Task: estimate the ML-r2SCAN+U+rVV10 shifted to the HSE06 gap result for YCl5 [P-1].
Answer: predicted absorption onset relative to the band gap 0.235 eV

Q: What does ML-r2SCAN+U shifted to the HSE06 gap give for ZrZn2As2H4O11 [Fdd2, #43]?
A: The predicted absorption onset relative to the band gap is 0.414 eV.

Q: What does ML-r2SCAN+rVV10 shifted to the HSE06 gap give for KAl3Ga3As7 [P1, #1]?
A: The predicted absorption onset relative to the band gap is 0.188 eV.

Task: estimate the ML-r2SCAN+rVV10 shifted to the HSE06 gap result for FrCsPd4O6 [C2/c, #15].
Answer: predicted absorption onset relative to the band gap 0.101 eV